Properties predicted by machine learning for materials that may not exist (not first-principles results):

Calculations on hexagonal Er3CdCrS7 in P63 with ML-r2SCAN yield a shear modulus of 36 GPa.
With ML-r²SCAN+rVV10 with HSE06 band edges, we obtain for Si on Ga's site in BaGaAlTe4 in P4/nbm (remark: further charges may be stable) a transition level above valence band (+1/0) of 1.6 eV.
With ML-r2SCAN, we obtain for triclinic InY2FeO6(-111) surface in P1 a surface energy of 1.2 J/m².
With ML-r²SCAN+rVV10, we obtain for R-3m YOF(0001) on Pna21 MgSiN2(100) (remark: this method failed a lab check) a work of separation of 1.1 J/m².